Values estimated by a neural network (not simulated directly).

CuZn(110)/Sr-terminated SrZrO3(010) stack; ML-r²SCAN+rVV10 (remark: this method failed a lab check); reversible work per unit area to separate the interface into two free surfaces: 0.9 J/m2
Ga(010)/SnO2-terminated BaSnO3(001) stack; ML-r²SCAN+rVV10 (remark: this method failed a lab check); reversible work per unit area to separate the interface into two free surfaces: 1.5 J/m2
Cr(110) on MoB(112) (α-MoB structure); ML-r²SCAN+rVV10 (remark: this method failed a lab check); reversible work per unit area to separate the interface into two free surfaces: 4.5 J/m2
Ir(111)/NaTaO3(010) stack; ML-r²SCAN+rVV10 (remark: this method failed a lab check); reversible work per unit area to separate the interface into two free surfaces: 0.7 J/m2
Cu(001)/rutile-structured TiO2(110) stack; ML-r²SCAN+rVV10 (remark: this method failed a lab check); reversible work per unit area to separate the interface into two free surfaces: 1.4 J/m2
NiAl(110)/brookite-structured TiO2(110) stack; ML-r²SCAN+rVV10 (remark: this method failed a lab check); reversible work per unit area to separate the interface into two free surfaces: 1.0 J/m2
Ir(111)/MgF2(110) stack; ML-r²SCAN+rVV10 (remark: this method failed a lab check); reversible work per unit area to separate the interface into two free surfaces: 0.6 J/m2
W(110)/LaAlO3(11−20) stack; ML-r²SCAN+rVV10 (remark: this method failed a lab check); reversible work per unit area to separate the interface into two free surfaces: 1.9 J/m2
TiN(001)/Pd2Si(10−11) stack; ML-r²SCAN+rVV10 (remark: this method failed a lab check); reversible work per unit area to separate the interface into two free surfaces: 1.7 J/m2
Al(001)/ReB2(10−10) stack; ML-r²SCAN+rVV10 (remark: this method failed a lab check); reversible work per unit area to separate the interface into two free surfaces: 3.9 J/m2
Ir(111)/Mo-terminated Mo2B(001) stack; ML-r²SCAN+rVV10 (remark: this method failed a lab check); reversible work per unit area to separate the interface into two free surfaces: 6.0 J/m2
CuAu(101)/O-terminated PtCoO2(0001) stack; ML-r²SCAN+rVV10 (remark: this method failed a lab check); reversible work per unit area to separate the interface into two free surfaces: 2.4 J/m2
CuZn(110) on TiAl-ended Ti3AlN(111) (antiperovskite structure); ML-r²SCAN+rVV10 (remark: this method failed a lab check); reversible work per unit area to separate the interface into two free surfaces: 3.7 J/m2
Ta(110)/Si-terminated Ti3SiC2(0001) stack; ML-r²SCAN+rVV10 (remark: this method failed a lab check); reversible work per unit area to separate the interface into two free surfaces: 5.0 J/m2
Pd(111)/Na2O(111) stack; ML-r²SCAN+rVV10 (remark: this method failed a lab check); reversible work per unit area to separate the interface into two free surfaces: 0.7 J/m2
Y(0001) on HfSi2(101) (C49 structure); ML-r²SCAN+rVV10 (remark: this method failed a lab check); reversible work per unit area to separate the interface into two free surfaces: 3.2 J/m2
Y(0001)/TaN-terminated Ta2N(10−11) stack; ML-r²SCAN+rVV10 (remark: this method failed a lab check); reversible work per unit area to separate the interface into two free surfaces: 3.1 J/m2
Sn(100)/V-terminated V2AlC(0001) stack; ML-r²SCAN+rVV10 (remark: this method failed a lab check); reversible work per unit area to separate the interface into two free surfaces: 3.4 J/m2
Au(111) on Sr2TiO4(001) (K2NiF4 structure); ML-r²SCAN+rVV10 (remark: this method failed a lab check); reversible work per unit area to separate the interface into two free surfaces: 0.8 J/m2
In(101)/MoSi2(001) stack; ML-r²SCAN+rVV10 (remark: this method failed a lab check); reversible work per unit area to separate the interface into two free surfaces: 1.7 J/m2
Pd(001)/MgGa2O4(001) stack; ML-r²SCAN+rVV10 (remark: this method failed a lab check); reversible work per unit area to separate the interface into two free surfaces: 1.1 J/m2
Au(111) on C-ended Ti3AlC(001) (antiperovskite structure); ML-r²SCAN+rVV10 (remark: this method failed a lab check); reversible work per unit area to separate the interface into two free surfaces: 2.9 J/m2
Cu(001)/HfGeO4(001) stack; ML-r²SCAN+rVV10 (remark: this method failed a lab check); reversible work per unit area to separate the interface into two free surfaces: 1.0 J/m2
Cr(110)/O-terminated PtCoO2(01−11) stack; ML-r²SCAN+rVV10 (remark: this method failed a lab check); reversible work per unit area to separate the interface into two free surfaces: 3.7 J/m2
Os(0001)/MoB(110) stack; ML-r²SCAN+rVV10 (remark: this method failed a lab check); reversible work per unit area to separate the interface into two free surfaces: 4.7 J/m2
CoAl(110)/WSi2(110) stack; ML-r²SCAN+rVV10 (remark: this method failed a lab check); reversible work per unit area to separate the interface into two free surfaces: 4.1 J/m2
Al(001) on ZrO2(001) (tetragonal zirconia structure); ML-r²SCAN+rVV10 (remark: this method failed a lab check); reversible work per unit area to separate the interface into two free surfaces: 1.2 J/m2
Zr(0001) on TiO2(101) (anatase structure); ML-r²SCAN+rVV10 (remark: this method failed a lab check); reversible work per unit area to separate the interface into two free surfaces: 2.6 J/m2
V(110) on B-ended TiB2(0001) (aluminium diboride structure); ML-r²SCAN+rVV10 (remark: this method failed a lab check); reversible work per unit area to separate the interface into two free surfaces: 6.6 J/m2
Ag(111)/NbN(001) stack; ML-r²SCAN+rVV10 (remark: this method failed a lab check); reversible work per unit area to separate the interface into two free surfaces: 1.6 J/m2
Sb(0001)/Sr-terminated SrHfO3(010) stack; ML-r²SCAN+rVV10 (remark: this method failed a lab check); reversible work per unit area to separate the interface into two free surfaces: 0.4 J/m2
Zn(0001)/AlPO4(10−12) stack; ML-r²SCAN+rVV10 (remark: this method failed a lab check); reversible work per unit area to separate the interface into two free surfaces: 0.3 J/m2